monoclinic HfSe3(101)/cubic Si(110) heterojunction by ML-r2SCAN+rVV10 with HSE06 band edges => conduction-band edge of HfSe3 above that of Si 0.0 eV
monoclinic Y(CH3ON)2(HCO2)3 (#5) by ML-r2SCAN => valence band DOS mass 7 m_e
MnV7Ga3Mo4S21O3 (P-1), at 300 K by ML-r2SCAN => lattice thermal diffusivity 3.4 mm²/s
tetragonal AgCuMg4 (#97) by ML-r2SCAN => elastic constant C44 31 GPa
CaZnSi2O6 (C2/c), Al on Zn's site, in the growth that favours it most by ML-r2SCAN with HSE06 band edges (remark: further charges may be stable) => formation energy (charge +1, Fermi level at VBM) -3.4 eV
monoclinic ordered K2YBiTe2.4S1.6 (#10) by ML-r2SCAN+rVV10 shifted to the HSE06 gap => birefringence Δn at 589 nm 0.8
monoclinic Pd3ReSc (#12) by ML-r2SCAN => ρλ along the worst axis 25 ×10⁻¹⁶ Ω m²
tetragonal Al5Mg2Zr (#139) by ML-r2SCAN => unscreened Drude plasma frequency ħω_p 5.0 eV